Estimates, from a fitted model

For each compound: ML-estimated Debye characteristic temperature [K]; ML-estimated energy of formation [eV/atom]
Zr(B2Rh3)2 is 435 -0.60
CsSn0.63W1.37O6 is 288 -2.2
GeLa2Rh3 is 248 -0.8
Li2W5MoO19 is 348 -2.2
LuNaLiF5 is 349 -3.7
Na2MnTe2O is 195 -1.1
Ce10S19 is 312 -2.2
Mg4Pd7P6 is 273 -0.66
GdNi2.72Zn0.28 is 293 -0.39
La5CuPb3 is 155 -0.66
Ni0.1Cr1.9FeGe is 459 -0.14
Cu3O12Ru4Sr (Im-3, #204) is 495 -1.3
Co0.6Fe0.4Sn is 324 -0.09
TmPdSn is 256 -1.0
ScPd2In is 269 -0.9
RbNiSe is 178 -0.71